glassy Ge–Sb–Te–Se (28 at.% Ge, 16 at.% Sb, 22 at.% Te and 34 at.% Se) / ML-r2SCAN+rVV10 (remark: a learned potential made the glass) / mass density (ρ): 5.17 g cm⁻³
CaCu5-type YNi$_5$(11$\bar{2}$1) surface / ML-r²SCAN / E$_{vac}$ − E$_F$: 4.13 eV
RaRhO$_3$(1 0 0) surface in #12 / ML-r²SCAN / CO adsorption energy (r2SCAN): -1.36 eV
sodium tetrathiovanadate in #60, vanadium-on-sodium antisite / ML-r2SCAN with HSE06 band edges (remark: further charges may be stable) / (+1/0) donor level above the valence band: 1.88 eV
TlBiCl$_6$ in #15 / ML-r2SCAN+rVV10 / m$_h$: 3.8 m_0
Tl8SnCaTe6 in I4/m / ML-r2SCAN+rVV10 / formation enthalpy: -0.52 eV atom⁻¹
ScHf$_4$N$_5$ in #166 / ML-r²SCAN / unscreened plasma frequency: 7.43 eV
Nb3Ir on amorphous Al2O3 / ML-r²SCAN (remark: a learned potential made the glass; this method failed a lab check) / WF_eff: 3.94 eV
a-SiO$_2$/a-HfO$_2$ heterostructure with a ternary oxide interlayer of 75 cation% Ti and 25 cation% Po / ML-r²SCAN (remark: a learned potential made the glass; this method failed a lab check; the HfO2 is largely crystalline) / ΔV$_T$: -0.568 V
Rb$_3$CrFe$_2$O$_9$ in #1 / ML-HSE06 / predicted VBM–CBM gap: 2.48 eV
Na$_3$Ga$_3$W$_2$O$_{12}$ in #230 / ML-r²SCAN / bulk modulus B$_0$: 107 GPa
ReB$_2$(11$\bar{2}$0) covered by Al$_3$Sc(111) / ML-r2SCAN+rVV10 (remark: this method failed a lab check) / work of separation (WoS): 4.10 J/m^2
glassy Ag–Ga–Si–Te (43 at.% Ag, 9 at.% Ga, 16 at.% Si and 32 at.% Te) / ML-r2SCAN+rVV10 (remark: a learned potential made the glass) / elastic modulus: 40.8 GPa
TaNbPt$_2$ in #65 / ML-r²SCAN / bulk modulus B$_0$: 262 GPa
InP$_{0.9375}$As$_{0.0625}$/AlSb$_{0.25}$As$_{0.75}$, pseudomorphic on Al$_{0.4375}$Ga$_{0.5625}$As(001) / ML-HSE06 with spin–orbit coupling (remark: this method failed a lab check) / valence-band offset (InAs$_{0.0625}$P$_{0.9375}$ minus AlAs$_{0.75}$Sb$_{0.25}$): -0.21 eV
In$_{0.25}$Al$_{0.75}$As$_{0.4375}$P$_{0.5625}$/AlP, pseudomorphic on GaAs(001) / ML-HSE06 with spin–orbit coupling (remark: this method failed a lab check) / valence-band offset (In$_{0.25}$Al$_{0.75}$As$_{0.4375}$P$_{0.5625}$ minus AlP): 0.26 eV
PdSn$_3$/AlAs(001) contact / ML-r²SCAN / interfacial energy: 0.70 J/m^2
W15Ru48Al in Fmm2, (001) surface / ML-r²SCAN / E$_{vac}$ − E$_F$: 4.64 eV
LaTeSbO$_6$ in #2 / ML-HSEsol / predicted VBM–CBM gap: 4.29 eV
Na$_3$PaSn$_2$S$_6$ in #12 / ML-DD-r2SCANH with spin-orbit coupling / predicted VBM–CBM gap: 2.10 eV
Dy$_3$PdGaSe$_7$ in #173 / ML-r²SCAN / effective mass of electrons: 2.60 m_0
Mg$_2$PbSnP$_4$ in #2 / ML-HSE06 / formation enthalpy: -0.22 eV atom⁻¹
glassy Mo–Si–H (52 at.% Mo, 8 at.% Si and 40 at.% H, density 1.526 g/cm³) / ML-r2SCAN+rVV10 (remark: a learned potential made the glass) / formation energy per atom: 0.17 eV atom⁻¹
YHF in P4/nmm / ML-r²SCAN / shear modulus of elasticity: 48.5 GPa
In(101) on KBr(110) (rock salt structure) / ML-r2SCAN+rVV10 with HSE06 band edges / Schottky barrier height for electrons: 2.18 eV
glassy Ta$_{0.42}$Ba$_{0.23}$Zr$_{0.18}$Si$_{0.17}$O$_x$ / ML-r2SCAN+rVV10 (remark: a learned potential made the glass) / elastic modulus: 73 GPa
TiRhWO$_6$ in #136 / ML-r2SCAN+U / predicted VBM–CBM gap: 0.34 eV
Ba3In2O6 in I4/mmm, Cl on O's site / ML-HSE06 (remark: further charges may be stable) / (+1/0) donor level above the valence band: 2.09 eV
Sc$_2$NiSi$_3$ in #59 / ML-r²SCAN / shear modulus of elasticity: 74 GPa
Ga$_{0.75}$In$_{0.25}$As/GaP, pseudomorphic on GaAs(001) / ML-HSE06 with spin–orbit coupling (remark: this method failed a lab check) / conduction-band offset (GaP minus In$_{0.25}$Ga$_{0.75}$As): 0.26 eV
Mg2Er on Ge(001) / ML-r2SCAN with HSE06 band edges (remark: this method failed a lab check; 4f levels left out) / Schottky barrier height for electrons: 0.26 eV
Cu2Sn in Fm-3m / ML-r2SCAN, from the Fermi surface / mean intraband plasma frequency: 9.02 eV